# Approximate values from a learned model for materials that may not exist (not first-principles results)

ML-r²SCAN+rVV10 run on BiCsS6 (P2_1/c, monoclinic) finished: mh = 2.73 m_0
ML-r²SCAN+rVV10 run on Re9H14Cl5Cu2N (R3m) finished: mh = 7.8 m_0
ML-r²SCAN+rVV10 run on BaGeTe3 (P-1) finished: mh = 0.58 m_0
ML-r²SCAN, averaged at 300 K, over all directions run on CaMg5PbBr2Cl12 (C2/m) finished: average effective mass of holes = 2.53 m_0
ML-r²SCAN+rVV10 run on DyO2H2Cl (P2_1/m, monoclinic) finished: mh = 1.61 m_0
ML-r²SCAN+U run on trisodium niobate (Na3NbO4) (Pmn2_1, orthorhombic) finished: mh = 9.6 m_0
ML-r²SCAN+rVV10 run on NaSn2As3 (Cmc21) finished: mh = 0.63 m_0
ML-r²SCAN+rVV10, averaged at 300 K run on Rb2SrHf2SO13 (P21/c) finished: average effective mass of holes = 12.7 m_0
ML-r²SCAN+U run on Th5C2Cl9 (Pc, monoclinic) finished: mh = 3.5 m_0
ML-r²SCAN+U run on Al2VO5 (Pnnm) finished: mh = 7.3 m_0
ML-r²SCAN+rVV10 run on CeCdI6 (P-31m, trigonal) finished: mh = 1.61 m_0
ML-r²SCAN+U run on TiMg2Cl6 (Pnnm, orthorhombic) finished: mh = 22.4 m_0
ML-r²SCAN+rVV10 run on Cr4TeSe3Cl4 (Pm-3, cubic) finished: mh = 2.46 m_0
ML-r²SCAN+rVV10 run on ZrSi2S6 (P2_1/c, monoclinic) finished: mh = 1.74 m_0
ML-r²SCAN run on Pd3Rb2S4 (Fddd, orthorhombic) finished: mh = 2.40 m_0
ML-r²SCAN+rVV10 run on Mo6Hg3Ta2BaSe16 (Cc, monoclinic) finished: mh = 2.91 m_0